Approximate values from a learned model for known or invented materials (not calculations)

- Be2Si2AsP3 (Pc): ML-HSE06 ε<sub>inf</sub> 9
- Y<sub>2</sub>PoS<sub>2</sub> (Immm, No. 71): ML-r²SCAN and r²SCAN+rVV10 ε<sub>inf</sub> 6.7
- AgRhCu<sub>2</sub>F<sub>8</sub> (I422, No. 97): ML-r²SCAN and HSE06 ε<sub>inf</sub> 3.0
- FrTl<sub>2</sub>Cu<sub>3</sub>S<sub>3</sub> (P2<sub>1</sub>/m, No. 11): ML-r2SCAN ε<sub>elec</sub> from r2SCAN 7.8
- NbBS4 (I41/amd): ML-r2SCAN ε<sub>elec</sub> from r2SCAN 12
- CaMnZnP2 (P2/m): ML-r²SCAN and r²SCAN+rVV10 ε<sub>inf</sub> 10
- DyP<sub>5</sub> (P2<sub>1</sub>/m, No. 11): ML-r2SCAN ε<sub>inf</sub> 11
- Ti<sub>2</sub>GeO<sub>6</sub> (P4<sub>2</sub>/mnm, No. 136): ML-HSE06 ε<sub>inf</sub> 5.3
- Sc2Mo3N10 (P-1): ML-HSE06, on the structure from r²SCAN electronic contribution to the relative permittivity at the HSE06 level 10
- Sr<sub>10</sub>V<sub>6</sub>O<sub>25</sub> (P-6, No. 174): ML-HSE06 ε<sub>inf</sub> 3.2
- BaAgCr2O8 (P-1): ML-HSE06 ε<sub>inf</sub> 4.5
- In<sub>8</sub>Sb<sub>3</sub>As<sub>3</sub>P<sub>2</sub> (R3, No. 146): ML-r2SCAN ε<sub>elec</sub> from r2SCAN 13